These notes report only estimates from a machine-learned model of what the named methods would give, not calculations or measurements. Some random noise has been added.

What does ML-estimated HSE06 give for the binding energy of the added interstitial of diamond-cubic germanium (No. 227) containing the S_i defect attached to a vacancy decorated with four Be on adjacent substitutional sites (remark: all defects neutral)? 6.0 eV.
When Bi on O's site next to vanadium on Ce's site in ceria (CeO2) (Fm-3m) is treated with ML-estimated HSE06, the binding energy E_b (energy released on pairing) for neutral pair from neutral constituents is 5.1 eV.
Method: ML-estimated HSE06; property: binding energy E_b for neutral defects (isolated defects minus complex); structure: the Mg-S pair (Mg_Ge–S_i) in rutile GeO2; value: 3.5 eV.
In the case of indium-site hafnium complexed with the chromium interstitial (Hf_In–Cr_i) in InP, the pairing energy (positive = bound) for neutral defects from ML-estimated HSE06 is 1.11 eV.
In the case of a single manganese interstitial in the interfacial region of Zr₅Ge₃/Ge(111) (remark: an idealized interface), the solute segregation energy (energy with the dopant at its preferred interface site less that with it in the semiconductor) from ML-estimated r²SCAN is -2.88 eV.
Method: ML-estimated r²SCAN; property: segregation energy (dopant energy at the best interface site minus that inside the semiconductor); structure: zinc at an interstitial site in the interfacial region of Au (fcc)/Si(111) (remark: an idealized interface); value: about -2.5 eV.
The ML-estimated r²SCAN segregation energy (minimum dopant energy over interface sites minus its energy within the semiconductor) for palladium at an interstitial site at the SiGe(110) face beneath a layer of Pb (remark: an idealized interface) is about -1.9 eV.
